Task: estimate the ML-r²SCAN+rVV10 result for Cmcm VB(010) on R-3m LiCoO2(0001) (remark: this method failed a lab check).
Answer: work of separation 2.59 J/m²

Task: estimate the ML-r²SCAN+rVV10 result for hexagonal tantalum disulfide (0001) on a tetragonal BaAl2Te4(100) substrate (remark: this method failed a lab check).
Answer: work of separation 0.23 J/m²

Task: estimate the ML-r²SCAN+rVV10 result for trigonal discandium carbide (0001) on a cubic indium nitride (111)A substrate (remark: this method failed a lab check).
Answer: work of separation 3.88 J/m²

Q: What does ML-r²SCAN+rVV10 give for rhombohedral CaPdF6(01-12) on a tetragonal barium peroxide (001) substrate (remark: this method failed a lab check)?
A: The work of separation is 0.52 J/m².

Q: What does ML-r²SCAN+rVV10 give for Pm-3m TbZn(110) on Fm-3m LiCl(100) (remark: this method failed a lab check)?
A: The work of separation is 0.47 J/m².

Task: estimate the ML-r²SCAN+rVV10 result for cubic barium stannate (100) on a BaOsBr6(11-20) [R-3m] substrate (remark: this method failed a lab check).
Answer: work of separation 0.37 J/m²

Task: estimate the ML-r²SCAN+rVV10 result for orthorhombic molybdenum trioxide (100) on a cubic potassium zinc fluoride (100) substrate (remark: this method failed a lab check).
Answer: work of separation 0.35 J/m²

Task: estimate the ML-r²SCAN+rVV10 result for P63/mmc AgCoO2(10-10) on R-3m TlBiS2(0001) (remark: this method failed a lab check).
Answer: work of separation 0.41 J/m²

Task: estimate the ML-r²SCAN+rVV10 result for I4/mcm CuAl2(211) on Fm-3m Ag(100), fit 2 (remark: this method failed a lab check).
Answer: work of separation 2.23 J/m²

Q: What does ML-r²SCAN+rVV10 give for hexagonal NbAu2(11-20) on a cubic cadmium fluoride (110) substrate (remark: this method failed a lab check)?
A: The work of separation is 1.69 J/m².

Q: What does ML-r²SCAN+rVV10 give for cubic lead fluoride (111) on a rhombohedral barium titanate (11-20) substrate (remark: this method failed a lab check)?
A: The work of separation is 1.30 J/m².

Task: estimate the ML-r²SCAN+rVV10 result for cubic yttrium dititanate (110) on a cubic SrHg(110) substrate (remark: this method failed a lab check).
Answer: work of separation 1.15 J/m²

Q: What does ML-r²SCAN+rVV10 give for cubic silver(110) on a cubic beryllium carbide (111) substrate (remark: this method failed a lab check)?
A: The work of separation is 1.03 J/m².

Task: estimate the ML-r²SCAN+rVV10 result for tetragonal molybdenum dioxide (101) on a cubic lead sulfide (100) substrate, fit 2 (remark: this method failed a lab check).
Answer: work of separation 0.93 J/m²

Task: estimate the ML-r²SCAN+rVV10 result for orthorhombic Rb2PtS2(011) on an orthorhombic Ba5Sb4(100) substrate (remark: this method failed a lab check).
Answer: work of separation 0.41 J/m²

Task: estimate the ML-r²SCAN+rVV10 result for P6/mmm ThNi2(10-11) on Pnnm FeAs2(010) (remark: this method failed a lab check).
Answer: work of separation 2.54 J/m²